Read every value below as a machine-learned estimate of what the stated method would give, not as a calculation or measurement. Some random noise has been added.

For a system consisting of B on Si's site next to interstitial Sc in diamond cubic Si (Fd-3m), the ML-predicted HSE E_bind for neutral defects (isolated defects minus complex) is 1.8 eV.
The segregation energy per atom (most stable interface position minus a position inside the semiconductor) for As on a host lattice site at the junction of Nb and Si(001) (remark: an idealized interface), according to ML-predicted r²SCAN, is about -0.9 eV.
The ML-predicted HSE prediction for the attachment energy (one extra neutral interstitial joining a neutral cluster, positive if bound) of an interstitial Zr atom bound to a single Zn2V defect in germanium is 2.6 eV.
The value we adopt for the ML-predicted HSE binding energy (positive if they attract) (between neutral defects) of the carbon-nickel pair (C_O–Ni_Ga) in beta-gallium(III) oxide (C2/m) is about 0.7 eV.
For an overlayer of Ni(111) on VN(110) with 0.42 ML of Cl at the buried interface (remark: not checked against measurements), ML-predicted r²SCAN gives the film-substrate work of separation (including relaxation, with the impurity remaining on the surface where it is more stable) as 0.2 J/m².
